Estimates from a network trained on simulations for materials that may not exist (not simulated directly)

ML-r2SCAN meta-GGA run on Nb12MgSb3 [P4/mmm] finished: reflectivity at 650 nm = 59.1 %
ML-r2SCAN meta-GGA run on MnCoNi6 [Fm-3m] finished: reflectivity at 650 nm = 63.9 %
ML-r2SCAN meta-GGA run on Nb3FeO [Cmcm] finished: reflectivity at 650 nm = 59.3 %
ML-r2SCAN meta-GGA run on LaCo2PdPt2Rh4 [P3] finished: reflectivity at 650 nm = 65.9 %
ML-r2SCAN+rVV10 run on Ba2CuFe [R3m] finished: reflectivity at 650 nm = 52.2 %
ML-r2SCAN meta-GGA run on YCu2Ge2 [P4/nmm] finished: reflectivity at 650 nm = 52.7 %
ML-r2SCAN meta-GGA run on Nb5Zn2Ni6As6 [Pc] finished: reflectivity at 650 nm = 52.0 %
ML-r2SCAN meta-GGA run on Ti8Nb2Cr3Pt19 [R-3m] finished: reflectivity at 650 nm = 57.9 %
ML-r2SCAN meta-GGA run on In3Sn4 [Cmmm] finished: reflectivity at 650 nm = 86.2 %
ML-r2SCAN meta-GGA run on BaZrGePC [I-4m2] finished: reflectivity at 650 nm = 42.1 %
ML-r2SCAN meta-GGA run on SiFeCrGa [F-43m] finished: reflectivity at 650 nm = 50.2 %
ML-r2SCAN meta-GGA run on MnCu5In2 [R3m] finished: reflectivity at 650 nm = 61.9 %
ML-r2SCAN meta-GGA run on Sc2TaNiOs4B2 [P4/mbm] finished: reflectivity at 650 nm = 49.5 %
ML-r2SCAN meta-GGA run on CaMg8Ga4 [I4/mmm] finished: reflectivity at 650 nm = 77.0 %
ML-r2SCAN meta-GGA run on ScZnGaAg [Pmm2] finished: reflectivity at 650 nm = 59.8 %
ML-r2SCAN meta-GGA run on Pr2AlGe2 [P4/mbm] finished: reflectivity at 650 nm = 54.2 %